ML-r²SCAN gives Ca1 Cu3 Y2 (space group P$\bar{3}$m1, #164) a modulus of rigidity of 29.5 GPa.